# Predictions of a model fitted to DFT for materials that may not exist

## cubic Ba1 O1 (Fm3̄m, No. 225), C(O) defect
ML-HSE06 hybrid DFT results
remark: further charges may be stable
E(0/-1) - E_VBM: 2.75 eV

## monoclinic Li2 O2 Pd1 (C2/m, No. 12)
ML-r2SCAN meta-GGA results
average electron effective mass: 1.20 m₀

## triclinic Bi5 Li35 Se6 Te4 (P1, No. 1)
ML-HSE06 hybrid DFT results
formation energy: -0.97 eV/atom

## BaHfₓTi₁₋ₓO₃ (x = 0.75)–SrHfO₃ heterointerface, pseudomorphic on LaSc₀.₂₅In₀.₇₅O₃(001)
an ML model of a dielectric-dependent hybrid+SOC results
remark: this method failed a lab check
barrier height for electrons going from the first layer to the second layer: 1.64 eV